Rough figures, taken from calculations and perturbed at random

{"formula": "α-Al2O3", "sg": "R-3c", "case": "Si on Al's site next to a vacancy of Al", "xc": "approximate DFT-HSE06", "remark": "Si_Al–v_Al(-4) may not be converged; Si_Al–v_Al can rearrange into a lower defect", "transition level above valence band (-2/-4) [eV]": 7.96}
{"formula": "wurtzite GaN", "case": "gallium vacancy", "xc": "approximate DFT-HSE06", "transition level above valence band (-1/-2) [eV]": 1.24}
{"formula": "baddeleyite-type HfO2", "case": "complex formed by hafnium-site yttrium and hafnium-site scandium", "xc": "approximate DFT-HSE06", "remark": "the host may rearrange around Sc_Hf–Y_Hf(+1)", "transition level above valence band (+1/0) [eV]": 0.61}